Machine-learning estimates, not calculations

wurtzite AlN, nearest-neighbour pair of the As_N substitutional defect and the Mn_i defect by ML-estimated HSE06 (remark: shallow levels aren't counted) → charge transition level (+4/+3) below the conduction band minimum 5.5 eV